compound; space group; functional; remark; κph,min [W/mK]
orthorhombic Ba2Fe5La10S25Sc3; Pnma; ML-r2SCAN; -; 0.73
trigonal Ga2LaPt2Y; P-3m1; ML-r2SCAN; probably metallic, and in good metals electrons carry most of the heat; 0.50
trigonal As2Hf3La3N2; P3; ML-r2SCAN; probably metallic, and in good metals electrons carry most of the heat; 0.73
Cu3SiCa4; I-42m; ML-r2SCAN; probably metallic, and in good metals electrons carry most of the heat; 0.66